Estimated by a model fitted to DFT

With ML-estimated HSE06, we obtain for Ga(i)(+1) in zinc-blende ZnS a hopping barrier for long-range diffusion of 0.97 eV.

Calculations on C on the O sublattice and interstitial Cu on neighbouring sites in zircon (ZrSiO4) with ML-estimated HSE06 (remark: shallow levels aren't counted) yield a 0/-1 thermodynamic level (from VBM) of 3.53 eV.

Calculations on the Fe_i defect and Y substituting for Si on neighbouring sites in sinoite (Si2N2O) with surrogate HSE06 yield a binding energy (positive if they attract) (Fermi level at the conduction band's bottom) of -0.19 eV.

With ML-estimated HSE06, we obtain for a complex of Hf on the Zr site and a W_Zr substitution in monoclinic ZrO2 a binding energy in the neutral charge state of 0.02 eV.

Calculations on the Hf monovacancy and Hf occupying one O site side by side in Hf0.5Zr0.5O2 in hafnia's polar orthorhombic form, with Hf and Zr in alternate (001) planes with ML-predicted HSE06 yield a complex binding energy for total charge +4 of 6.86 eV.

With ML-estimated r2SCAN, we obtain for vacancy-mediated Pt_Zr (V_Zr partner) in ZrN (Fm-3m) (rock-salt) a migration energy of 3.66 eV.

Calculations on F at a site normally held by Ge with the N_Ge substitutional defect as its nearest neighbour in diamond-cubic Ge (Fd-3m) with ML-predicted HSE06 (remark: shallow levels aren't counted) yield a transition level above valence band (+1/0) of 0.53 eV.

Calculations on a complex of Be on the Si site and a N atom occupying an O site in hafnon, HfSiO4 with ML-HSE06 yield a binding energy (attraction positive) for Be_Si(0) + N_O(+5) → Be_Si–N_O(+5) of 4.44 eV.